# Predictions of a model fitted to DFT for materials that may not exist

| Compound | Space group | System | Method | Result |
|---|---|---|---|---|
| CrInZnS4 | Imma, No. 74 | (110) surface | ML-r2SCAN | isotropic part of the surface stress tensor (positive for tension) 0.5 N/m |
| Rh21Ga12Al24Ca2Sr4 | Cmcm, No. 63 | - | ML-r2SCAN | 400–700 nm absorption cross section per volume of a sphere in water in the small-particle limit 19 μm²/μm³ |
| PtRb2Se2 | Cmc2_1, No. 36 | - | ML-HSE06 | below-bandgap Fresnel reflectance 0.15 |
| Pt8Ta6Sr3Ba6 | R-3m, No. 166 | - | ML-r2SCAN | mean imaginary dielectric constant ε₂ due to interband transitions at wavelengths of 800 to 2500 nm 24 |